# Values estimated by a neural network for real and hypothetical materials

Task: estimate the ML-r²SCAN+rVV10 shifted to the HSE06 gap result for Np2BeAl2SO6 (R-3m).
Answer: direct absorption onset at α = 1 μm⁻¹ 2.43 eV